Estimates, from a fitted model

Input parameters for Bi₆.₄₄Cr₀.₅₆O₅F₁₁: ML-estimated band gap = 3.8 electron-volts